# Neural-network predictions for real and hypothetical materials

crystal & space group & system & method & remark & result \\
\hline
LaWOSb2 & Amm2 & - & ML-DFT-r2SCAN & - & shear modulus 42.5 GPa \\
orthorhombic Co$_{3}$Dy$_{2}$Si$_{5}$ & Ibam & point defect $\mathrm{V_{Dy}}^{×}$, Dy-rich & ML-DFT-r2SCAN & - & defect formation energy 4.50 eV \\
Sr7In7Ge7As15P6 & P212121 & - & ML-DFT-HSE06 & - & predicted band gap 1.02 eV \\
Ti4CrAl3 & P4/mmm & - & ML-DFT-r2SCAN & - & bulk modulus 124 GPa \\
Rb2Ba6Ti11O18 & Amm2 & - & ML-DFT-r2SCAN & without LO-TO splitting & top optical phonon 660 cm-1 \\
cubic Be$_{6}$CoFe & Fm$\bar{3}$m & - & ML-DFT-r2SCAN & - & shear modulus 101 GPa \\
orthorhombic lead carbonate & Pmn2$_{1}$ & point defect $\mathrm{V_{Pb}}^{×}$, Pb-rich & ML-DFT-r2SCAN & - & defect formation energy 5.59 eV \\
InP/In0.875Al0.125As0.125P0.875 on In0.3125Al0.6875As0.75P0.25(001) & - & - & ML-HSE06+SOC & this method failed a lab check & hole barrier from the first layer into the second 0.01 eV \\
amorphous 60.2Ta$_{2}$O$_{5}$–25Bi$_{2}$O$_{3}$–14.8TiO$_{2}$ (mol%) & - & - & ML-r²SCAN+rVV10 & a learned potential made the glass & density 7.79 g/cm³ \\
orthorhombic Zr$_{3}$AsSb$_{3}$(010) surface & Pnma & - & ML-DFT-r2SCAN & - & surface energy 0.87 J/m2 \\
monoclinic Rh$_{4}$Sn$_{4}$Ni$_{4}$Cu$_{3}$Mg & P2/m & - & ML-DFT-r2SCAN & - & bulk modulus 172 GPa \\
orthorhombic InScBa$_{2}$Te$_{5}$(110) surface & Cmc2$_{1}$ & from the bulk band edges & ML-r²SCAN+rVV10 & - & ionization energy 5.09 eV \\
cubic strontium selenide & Fm$\bar{3}$m & point defect $\mathrm{V_{Sr}}$ & ML-DFT-HSE06 & further charges may be stable & transition level above valence band (0/-1) 0.60 eV \\
orthorhombic MoTiAs$_{2}$ & Pmc2$_{1}$ & - & ML-DFT-r2SCAN & - & shear modulus 89 GPa \\
CdSTe (Te fraction 0.0625)/Zn$_{0.5}$Cd$_{0.5}$S$_{0.25}$Se$_{0.75}$ heterostructure, coherently strained to (110)-oriented CdS & - & - & ML-HSE06+SOC & this method failed a lab check & electron barrier from the first layer into the second 0.20 eV \\
Au(111)/Dy$_{2}$O$_{3}$(110) Schottky contact & - & - & ML-r²SCAN+rVV10 with HSE06 band edges & this method failed a lab check; 4f levels left out & electron barrier 3.08 eV \\
AlN/In$_{0.25}$Al$_{0.4375}$Ga$_{0.3125}$N heterostructure, coherently strained to (0001)-oriented AlN & - & - & ML-HSE06+SOC & this method failed a lab check & electron barrier from the first layer into the second -1.58 eV \\
orthorhombic Cu$_{2}$PtSr$_{2}$ & Immm & - & ML-DFT-r2SCAN & - & predicted band gap 0.00 eV \\
tetragonal La$_{5}$Si$_{2}$Sb & I4/mcm & - & ML-DFT-r2SCAN & - & energy of formation -0.83 eV/atom \\
Cs2LaTiSbTe3S3 & P-1 & - & ML-DFT-r2SCAN & - & mean electron mass 2.9 m_e \\
orthorhombic CrTb$_{3}$Se$_{6}$ & Pnnm & point defect $\mathrm{Se_{i}}$ & ML-r²SCAN+rVV10 with HSE06 band edges & further charges may be stable; 4f levels left out & transition level above valence band (+1/0) 0.27 eV \\
hexagonal scandium antimonide & P6$_{3}$/mmc & - & ML-r²SCAN, quasi-harmonic to first order & - & mean linear thermal expansion at 300 K by r2SCAN 10.7 10⁻⁶/K \\
Ra2NbNi2N4 & Pnnn & - & ML-DFT-r2SCAN & - & shear modulus 34.7 GPa \\
amorphous Sn$_{23}$As$_{15}$Ga$_{21}$Se$_{41}$ & - & - & ML-DFT-HSE06 & a learned potential made the glass & predicted gap without tail states 1.83 eV \\
amorphous 59.8Ta$_{2}$O$_{5}$–29.1MgO–11.1La$_{2}$O$_{3}$ (mol%) & - & - & ML-r²SCAN+rVV10 & a learned potential made the glass & Young's modulus 94 GPa \\
CaGe2O5 & P-1 & Re on Ge's site & ML-DFT-HSE06 & further charges may be stable & transition level above valence band (+1/0) 3.31 eV \\
monoclinic PbBaOTe(100) surface & C2/m & - & ML-DFT-r2SCAN & - & ionization energy 4.63 eV \\
Zr2MoO6 & P-1 & (201) surface, from the bulk band edges & ML-r²SCAN+U & - & ionization energy 5.88 eV \\
amorphous Zr81Y19 oxynitride with 21% N & - & - & ML-r²SCAN+rVV10 & a learned potential made the glass & density 5.46 g/cm³ \\
Y2Rh2Sn3 & C2/m & - & ML-DFT (LDA) & - & predicted band gap 0.00 eV \\
two-layer Nb$_{3}$Cl$_{8}$ slab & - & - & ML-r²SCAN+rVV10 & this method failed a lab check & work of separation 0.232 J/m² \\
Cu3Se2 on Si(111) & - & - & ML-r²SCAN with HSE06 band edges & this method failed a lab check & electron barrier 0.52 eV \\